Q: What does ML-r2SCAN+rVV10 give for P<sub>7</sub>H<sub>6</sub>S<sub>5</sub> (space group P-1)?
A: The conduction-band effective mass is 1.96 m_e.